Estimated by a model fitted to DFT

According to estimated HSE, a Sc_C-V_C pair in beta-carborundum has a binding energy (positive if they attract) (Fermi level at the conduction band's bottom) of 2.28 eV.